Surrogate-model predictions

| Crystal | Space group | System | Functional | Remark | Result |
|---|---|---|---|---|---|
| α-quartz SiO₂ | - | nitrogen diffusing interstitially, q = 0 | ML-predicted r2SCAN | - | migration barrier 1.3 eV |
| hexagonal GaN | - | (Clᵢ + Li_Ga) complex | surrogate HSE06 | shallow levels aren't counted | charge-state transition level (+/0) referenced to the VBM 0.47 eV |
| ZnSe | F-43m | Fe migration by the interstitial mechanism, zinc-blende, charge +1 | ML-estimated r2SCAN | - | migration barrier 0.37 eV |
| 3C-SiC | F-43m | Al on Si's site next to N on C's site | ML-HSE06 | - | Eb (n-type limit, EF = Ec, positive if bound) 0.95 eV |
| zinc-blende CdTe | F-43m | Ag on Cd's site next to interstitial Li | ML-predicted HSE06 | - | Eb (neutral pair from neutral constituents, positive if bound) 1.81 eV |
| wurtzite AlN | P63mc | Ga on N's site next to Mg on Al's site | ML-HSE06 | - | Eb ((Ga_N–Mg_Al)³⁺ from Ga_N⁴⁺ + Mg_Al⁻, positive if bound) 3.03 eV |
| β-Ga₂O₃ | - | diffusion of the Se_O-V_O complex, q = +2 | surrogate r2SCAN | - | migration barrier 2.29 eV |
| polar orthorhombic HfO₂ | - | diffusion of the N_O-V_O complex, q = +1 | surrogate r2SCAN | - | migration barrier 1.27 eV |
| cubic ZnS | - | (Liᵢ + P_S) complex | surrogate HSE06 | - | Eb (neutral pair from neutral constituents, positive if bound) 3.37 eV |
| alpha-Al₂O₃ | - | (Zn_Al + Be_Al) complex | ML-HSE06 | shallow levels aren't counted | charge-state transition level (+/0) referenced to the VBM 0.76 eV |
| monoclinic ZrO₂ | - | (Sr_Zr + Be_Zr) complex | surrogate HSE06 | shallow levels aren't counted | charge-state transition level (0/2−) referenced to the VBM 1.36 eV |
| zinc blende BN | - | bromine diffusing interstitially, q = -1 | estimated r2SCAN | - | migration barrier 2.77 eV |
| HfSiO₄ | I4₁/amd, tetragonal | (K_Hf + Ga_O) complex | ML-predicted HSE06 | shallow levels aren't counted | charge-state transition level (2+/0) referenced to the VBM 2.4 eV |
| cubic Y₂O₃ | Ia3̄, cubic | (Mnᵢ + Ni_Y) complex | ML-estimated HSE06 | shallow levels aren't counted | charge-state transition level (2+/+) referenced to the VBM 2.06 eV |
| Si₂N₂O | Cmc2₁, orthorhombic | (Liᵢ + Fe_Si) complex | surrogate HSE06 | - | Eb ((Fe_Si–Liᵢ)⁻ from Fe_Si²⁻ + Liᵢ⁺, positive if bound) 2.43 eV |
| MgO | Fm-3m | As migration by the vacancy mechanism, rock-salt, on O's site, paired with a vacancy of O, charge +1 | ML-predicted r2SCAN | - | migration barrier 2.95 eV |
| fcc Au | - | diffusion of the Ba_Au-V_Au complex | ML-predicted r2SCAN | - | migration barrier 2.09 eV |
| bixbyite In2O3 | Ia-3 | Ga on In's site next to Re on In's site | ML-HSE06 | - | Eb ((Ga_In–Re_In)⁺ from Ga_In⁰ + Re_In⁺, positive if bound) 0.1 eV |
| rutile TiO₂ | - | cobalt diffusing interstitially, q = 0 | ML-r2SCAN | - | migration barrier 0.56 eV |
| zinc blende SiGe | - | (Kᵢ + S_Si) complex, long-range-ordered alloy | ML-HSE06 | shallow levels aren't counted | charge-state transition level (2+/+) referenced to the VBM 0.15 eV |
| diamond cubic Si | Fd3̄m, cubic | (Pd_Si + Au_Si) complex | surrogate HSE06 | - | Eb ((Au_Si–Pd_Si)⁻ from Au_Si⁻ + Pd_Si⁰, positive if bound) 1.59 eV |
| 2H-MoS₂ | - | (Zr_Mo + P_S) complex | ML-HSE06 | - | Eb ((P_S–Zr_Mo)⁻ from P_S⁻ + Zr_Mo²⁻ + 2 h⁺, positive if bound) 0.06 eV |
| zinc blende BAs | - | (Hᵢ + Re_B) complex | ML-estimated HSE06 | shallow levels aren't counted | charge-state transition level (+/0) referenced to the VBM 1.15 eV |
| wurtzite ZnO | - | diffusion of the Br_O-V_O complex, q = +1 | ML-predicted r2SCAN | - | migration barrier 2.63 eV |
| NiSi | Pnma | K migration by the vacancy mechanism, orthorhombic, on Ni's site, paired with a vacancy of Ni | estimated r2SCAN | - | migration barrier 2.59 eV |
| ZnTe | F-43m | Sc migration by the vacancy mechanism, zinc-blende, on Zn's site, paired with a vacancy of Zn, charge -1 | estimated r2SCAN | - | migration barrier 1.35 eV |
| hexagonal La2O3 | P-3m1 | B on La's site next to Lu on La's site | estimated HSE06 | - | Eb ((B_La–Lu_La)⁰ from B_La⁰ + Lu_La⁰, positive if bound) 0.23 eV |
| HfZrO₄ | Pc, monoclinic | (V_O + In_Hf) complex, long-range-ordered alloy | ML-predicted HSE06 | shallow levels aren't counted | charge-state transition level (−/2−) referenced to the VBM 5.18 eV |
| beta-Si₃N₄ | P6₃/m, hexagonal | complex of vanadium in an interstitial position and silicon-site phosphorus | ML-HSE06 | shallow levels aren't counted | charge-state transition level (0/−) referenced to the VBM 3.77 eV |
| zinc blende GaP | - | vanadium diffusing interstitially, q = +1 | surrogate r2SCAN | - | migration barrier 1.07 eV |